Calculated results with some random noise added

Compound	Space group	Case	Method	Remark	Result
α-quartz SiO2	-	nearest-neighbor pair of substitutional C on the Si sublattice and C at a Si site	approximate HSE06	C_Si–C_Si(0) may not be converged	thermodynamic charge transition level (+1/0) from the valence band 2.87 eV
MgO	Fm-3m	nearest-neighbour pair of an empty O lattice site and the Ti-on-Mg substitution	approximate HSE06	Ti_Mg–v_O(+4) may not be converged	position of the +4/+3 level above the VBM 1.39 eV